| Formula | Symmetry | Method | E [GPa] |
|---|---|---|---|
| lanthanum oxide (LaO2) | I4_1/amd | ML-r²SCAN | 96 |